# Values estimated by a neural network for real and hypothetical materials (not simulated directly)

We ran ML-r2SCAN meta-GGA on Ge2 Si1 Zr6 in P-62m, No. 189 and found that its estimated band gap is 0.00 eV.

We ran ML-r²SCAN+rVV10 on bilayer GaGeSe3 (remark: this method failed a lab check) and found that its separation work is 0.260 J/m2.

We ran ML-r2SCAN meta-GGA on Be2 Ga2 Pd1 in C2/m, No. 12 and found that its formation enthalpy is -0.21 eV atom⁻¹.

When a neutral C vacancy (VC) in C1 P1 Y3 in Pm-3m, No. 221 (C-rich) is calculated with ML-r2SCAN meta-GGA, the defect formation enthalpy ΔH_f is 1.23 eV.